Estimates for ideal, clean interfaces

Within ML-r2SCAN+rVV10, cubic Rb<sub>2</sub>Se(111) covered by hexagonal Ti<sub>3</sub>AlC<sub>2</sub>(0001) (remark: this method failed a lab check: work of separation) is found to have an ideal work of separation of 0.6 J/m².

W(100) (Pm-3n) covered by cubic Cu<sub>3</sub>Au(100) was studied in ML-r2SCAN+rVV10, where its ideal work of separation equals 4.8 J/m².

Within ML-r2SCAN+rVV10, tetragonal LaOF(001) covered by hexagonal YSi<sub>2</sub>(10-10) (remark: this method failed a lab check: work of separation) is found to have an ideal work of separation of 1.1 J/m².

Within ML-r2SCAN+rVV10, tetragonal Zn<sub>3</sub>P<sub>2</sub>(100) covered by cubic TmNiSb(110) is found to have an ideal work of separation of 1.7 J/m².

Within ML-r2SCAN+rVV10, P4/mcc NbTe4(110) on F-43m AlP(110) (remark: this method failed a lab check: work of separation) is found to have an ideal work of separation of 0.6 J/m².

Within ML-r2SCAN+rVV10, rhombohedral La<sub>4</sub>Ti<sub>3</sub>O<sub>12</sub>(0001) covered by hexagonal WSe<sub>2</sub>(0001) is found to have an ideal work of separation of 0.5 J/m².

orthorhombic VB(010) covered by cubic HfIr<sub>3</sub>(111) was studied in ML-r2SCAN+rVV10, where its ideal work of separation equals 5.3 J/m².

tetragonal La<sub>2</sub>BiO<sub>2</sub>(101) covered by tetragonal CuAl<sub>2</sub>(110) was studied in ML-r2SCAN+rVV10, where its ideal work of separation equals 1.4 J/m².

P63/m Nb3S4(10-10) on R-3m BaSiF6(10-10) was studied in ML-r2SCAN+rVV10 (remark: this method failed a lab check: work of separation), where its ideal work of separation equals 0.6 J/m².

Within ML-r2SCAN+rVV10, SiC(100) (F-43m) covered by orthorhombic CaBr<sub>2</sub>(010) is found to have an ideal work of separation of 1.7 J/m².

trigonal BaMg<sub>2</sub>Bi<sub>2</sub>(0001) covered by cubic InAs(110) was studied in ML-r2SCAN+rVV10, where its ideal work of separation equals 0.7 J/m².

cubic Rb<sub>2</sub>Te(111) covered by cubic LuIr<sub>2</sub>(111) was studied in ML-r2SCAN+rVV10 (remark: this method failed a lab check: work of separation), where its ideal work of separation equals 0.9 J/m².

Within ML-r2SCAN+rVV10, cubic NaCl(110) covered by orthorhombic NdGaO<sub>3</sub>(001) is found to have an ideal work of separation of 1 J/m².

Within ML-r2SCAN+rVV10, monoclinic Ni<sub>3</sub>Sn<sub>4</sub>(001) covered by cubic Cu<sub>3</sub>Au(100) is found to have an ideal work of separation of 2.6 J/m².

Within ML-r2SCAN+rVV10, cubic Cu(100) covered by tetragonal NbIr(101) is found to have an ideal work of separation of 3.9 J/m².

P63/mmc Ti2GaC(0001) on Pbam Ru5Si3(010) was studied in ML-r2SCAN+rVV10, where its ideal work of separation equals 5.2 J/m².

Within ML-r2SCAN+rVV10, Pm-3m Ni3Ge(100) on Im-3m Na(110) is found to have an ideal work of separation of 1.6 J/m².

hexagonal NbGe<sub>2</sub>(10-10) covered by cubic V<sub>3</sub>Ge(110) was studied in ML-r2SCAN+rVV10, where its ideal work of separation equals 5 J/m².

Within ML-r2SCAN+rVV10, tetragonal Ta<sub>4</sub>N<sub>5</sub>(001) covered by cubic ZrC(100) is found to have an ideal work of separation of 2.5 J/m².

Within ML-r2SCAN+rVV10, trigonal Sc<sub>2</sub>C(01-11) covered by hexagonal YSi<sub>2</sub>(10-11) is found to have an ideal work of separation of 2.1 J/m².

Within ML-r2SCAN+rVV10, monoclinic BiVO<sub>4</sub>(11-1) covered by monoclinic Nb<sub>6</sub>C<sub>5</sub>(11-1) (remark: this method failed a lab check: work of separation) is found to have an ideal work of separation of 2.3 J/m².

Within ML-r2SCAN+rVV10, cubic InTe(111) covered by cubic PrHg(110) is found to have an ideal work of separation of 1.6 J/m².

Within ML-r2SCAN+rVV10, rhombohedral Ba<sub>2</sub>PCl(0001) covered by TaN(10-11) (P-6m2) (remark: this method failed a lab check: work of separation) is found to have an ideal work of separation of 0.9 J/m².

Within ML-r2SCAN+rVV10, Pnma BaCO3(100) on P212121 GeF2(101) is found to have an ideal work of separation of 0.6 J/m².